According to ML-r²SCAN, a Ti3V/a-HfO2 stack (remark: a learned potential made the glass) has an unrelaxed Wad of 4.2 J m-2.
According to ML-r²SCAN, a largely disordered Ca3Sc/a-HfSiO4 stack (remark: a learned potential made the glass) has an unrelaxed Wad of 3.3 J m-2.
According to ML-r²SCAN, a Pt3Au/a-SiO2 stack (remark: a learned potential made the glass) has an unrelaxed Wad of 0.3 J m-2.
At the ML-r²SCAN level, a Tc3Mn/a-Al2O3 stack (remark: a learned potential made the glass) shows an unrelaxed Wad of 2.2 J m-2.